Machine-learning estimates, not calculations

4H-SiC, vacancy-mediated Mn_C (V_C partner) in the +2 charge state by ML-HSE06 → long-range migration barrier 5.18 eV